Machine-learning estimates for materials that may not exist (not simulated directly):

| Formula | Space group | Case | Functional | Remark | Result |
|---|---|---|---|---|---|
| AlVSi8Ni11 | P-3m1 | (01-11) surface | ML-BEEF-vdW, on RPBE's structures | - | E_ads(H) from BEEF-vdW -0.3 eV |
| In₀.₈₂Ba₀.₁₈O₁.₄₁ glass | - | - | ML-r2SCAN | a learned potential made the glass | zero-frequency dielectric constant 15 |
| orthorhombic ScAlN₂(010) [wurtzite (10-10)]/hexagonal RhTe(10-10) | - | - | ML-r2SCAN+rVV10 | this method failed a lab check | work of separation 1.3 J/m^2 |
| Zn₀.₅₆₂₅Cd₀.₄₃₇₅S₀.₂₅Te₀.₇₅/InAs heterostructure, (001) orientation, at the in-plane lattice constant of InAs | - | - | ML-HSE06 + spin-orbit coupling | this method failed a lab check | valence band lineup (Zn₀.₅₆₂₅Cd₀.₄₃₇₅S₀.₂₅Te₀.₇₅ measured from InAs) -0.2 eV |
| Al2SbAs | C2/c | - | ML-HSEsol | - | ΔEf -0.4 eV atom⁻¹ |
| Sm₂GeWO₈ | I-4 | - | ML-r2SCAN | - | electron effective mass m* 2.6 mₑ |
| HfZn₂/ZnSe(001) Schottky junction | - | - | ML-r2SCAN | - | areal energy density of the interface 0.3 J/m^2 |
| CaGd₄MgO₈(10-10) surface | P6₃mc | - | ML-r2SCAN | - | ionization potential (IP) 4.9 eV |
| tetragonal BaTiO₃(100)/rhombohedral NaInSe₂(10-14) heterostructure | - | - | ML-r2SCAN+rVV10 with HSE06 band edges | - | valence band lineup (BaTiO₃ measured from NaInSe₂) -1.7 eV |
| SrZrMnGe₂ | C2/m | - | ML-r2SCAN | without LO-TO splitting | highest phonon wavenumber at q = 0 (without LO–TO splitting) 249 1/cm |
| Fe₂(SeO₄)₃ (ferric selenate) | R-3 | - | ML-r2SCAN | - | static k value 10 |
| Lu₅Sc₃Co₂BiPd₃ | P6₃mc | - | ML-HSE06 | - | estimated E_gap 0.0 eV |
| MgRuCd₁₁ | C2/m | - | ML-r2SCAN | - | estimated E_gap 0.0 eV |
| Co₄Si₇P(100) surface | P-43m | - | ML-r2SCAN+rVV10 | - | E_surf 2.0 J/m^2 |
| Pd(001) on top of NaF(110) (rock salt type) | - | - | ML-r2SCAN+rVV10 with HSE06 band edges | - | n-type SBH 4.0 eV |
| C₁₈H₂₂Br₄Mo₂S₂ | P-1 | - | ML-r2SCAN+rVV10 | - | mh 14 mₑ |
| K₃Rb₂TlBi₄Se₄S₆ | C2/m | - | ML-r2SCANh | - | static k value 34 |
| BaAc2S4 | Pnma | - | ML-r2SCAN | - | static k value 16 |
| Ge₀.₄₄S₀.₂₉As₀.₂₇ glass | - | - | ML-r2SCAN+rVV10 | a learned potential made the glass | dens. 4.3 g/cm3 |
| hafnium zirconium aluminum oxynitride glass (Zr/(Hf+Zr+Al) = 0.34, Al/(Hf+Zr+Al) = 0.19, N/(N+O) = 0.13) | - | - | ML-r2SCAN+rVV10 | a learned potential made the glass | energy of formation from the elements -3.3 eV atom⁻¹ |
| Cu₂Be₂Y(301) surface | P4/mbm | - | ML-RPBE | - | DFT (RPBE) adsorption energy for C* 1.7 eV |
| BaS₂ (barium disulfide) | C2/c | S-site Br | ML-HSE06 | further charges may be stable | donor level (+/0) above Ev 1.6 eV |
| Zr₂Cu₆SnPo₄Se₄S₂ | Cmm2 | absolute temperature 300 K | ML-r2SCAN | - | lattice contribution to thermal conductivity in the isotopically pure limit 1.4 W/m-K |
| SrBe₃Ga₄B₄O₁₆ | P-42₁m | - | ML-r2SCAN | - | static k value 9 |
| Sr6Si2O9Po | Fm-3m | (110) surface | ML-r2SCAN | - | ionization potential (IP) 3.7 eV |
| LaTe₅(11-1) surface | P2/m | - | ML-r2SCAN+rVV10 | - | work function φ 5.0 eV |
| amorphous Ge89Al11 oxynitride with 35% N | - | - | ML-r2SCAN+rVV10 | a learned potential made the glass | dens. 4.3 g/cm3 |
| HfO₂(010) [Pbca]/cubic Rb₂PbCl₆(110) | - | - | ML-r2SCAN+rVV10 | this method failed a lab check | work of separation 0.6 J/m^2 |
| rhombohedral MoB₂(01-12)/trigonal CuScS₂(11-20) | - | - | ML-r2SCAN+rVV10 | this method failed a lab check | work of separation 1.9 J/m^2 |
| SnHf2O6 | Pbcn | - | ML-HSE06 | - | electronic contribution to the dielectric constant 4.1 |
| Mn₂Co₂NiBiGa₂ | P-4m2 | - | ML-r2SCAN | - | estimated E_gap 0.0 eV |
| Zr₂Cu₂In | Cmmm | - | ML-r2SCAN | - | bulk resistivity at room temperature 42 uOhm cm |